At the ML-r²SCAN+rVV10 level, a silver(111)/Ti-terminated titanium diboride (0001) stack (remark: this method failed a lab check) shows an ideal work of separation of 3.38 J/m2.
According to ML-r²SCAN+rVV10, a cobalt aluminide (110)/lithium tantalate (11−20) stack (remark: this method failed a lab check) has an ideal work of separation of 1.56 J/m2.